Task: estimate the ML-r²SCAN result for LaAu8Al2 [P-1].
Answer: vm 1.53 km/s

Q: What does ML-r2SCAN+rVV10 give for CsKS [Pnma]?
A: The vm is 1.87 km/s.

Task: estimate the ML-r²SCAN result for orthorhombic Co8 Eu1 P5 [Pmmn].
Answer: vm 4.02 km/s

Task: estimate the ML-r²SCAN result for cubic Cu1 Fe4 S8 [F-43m].
Answer: vm 3.21 km/s

Task: estimate the ML-r²SCAN result for tetragonal La1 Ni5 Sc4 [P4/mmm].
Answer: vm 2.87 km/s

Task: estimate the ML-r2SCAN+rVV10 result for CdZnTeSe [R3m].
Answer: vm 2.06 km/s

Q: What does ML-r2SCAN+rVV10 give for monoclinic Bi1 Cd3 Si2 Y6 [C2/m]?
A: The vm is 2.56 km/s.

Task: estimate the ML-r2SCAN+rVV10 result for Ba2CrCoIn2 [P-4m2].
Answer: vm 1.84 km/s

Task: estimate the ML-r2SCAN+rVV10 result for tetragonal Cd1 Cl2 [I-42d].
Answer: vm 1.39 km/s

Task: estimate the ML-r²SCAN result for triclinic Ga8 Mn1 Sn2 [P-1].
Answer: vm 2.07 km/s

Q: What does ML-r²SCAN give for TmCuIn [P-62m]?
A: The vm is 2.48 km/s.

Q: What does ML-r²SCAN give for tetragonal Ba2 Mg1 Si1 [P4/mmm]?
A: The vm is 2.36 km/s.

Task: estimate the ML-r²SCAN result for tetragonal Mg5 Pd4 Sn1 [P4/mmm].
Answer: vm 2.09 km/s

Q: What does ML-r²SCAN give for monoclinic Re2 Si2 Tc1 Te12 V1 [P21]?
A: The vm is 2.00 km/s.

Q: What does ML-r²SCAN give for trigonal Dy1 H3 [P-3c1]?
A: The vm is 3.21 km/s.

Q: What does ML-r²SCAN give for orthorhombic Ga1 Pd1 Sc1 [Pnma]?
A: The vm is 2.41 km/s.

Q: What does ML-r²SCAN give for Nd3Mn2Ga6Fe4 [I4/mmm]?
A: The vm is 2.86 km/s.

Task: estimate the ML-r²SCAN result for orthorhombic N2 S1 Zr2 [Immm].
Answer: vm 4.09 km/s

Q: What does ML-r²SCAN give for cubic Ag1 In1 Sc1 Zn1 [F-43m]?
A: The vm is 2.33 km/s.

Task: estimate the ML-r²SCAN result for orthorhombic Ga3 W1 [Immm].
Answer: vm 3.15 km/s

Q: What does ML-r²SCAN give for Hf3Sc3Zn4Cu2 [C2221]?
A: The vm is 2.61 km/s.

Task: estimate the ML-r2SCAN+rVV10 result for monoclinic Pu6 Sb5 Se1 [C2/m].
Answer: vm 2.09 km/s

Task: estimate the ML-r2SCAN+rVV10 result for RbKO [Pnma].
Answer: vm 2.03 km/s

Q: What does ML-r²SCAN give for tetragonal As4 Mn8 Sr1 [I4/m]?
A: The vm is 2.58 km/s.